{"compound": "amorphous (ZrO2)0.71(HfO2)0.16(WO3)0.13", "method": "ML-r²SCAN with HSE06's shift", "remark": "a learned potential made the glass; this method failed a lab check", "estimated Tauc optical gap [eV]": 4.32}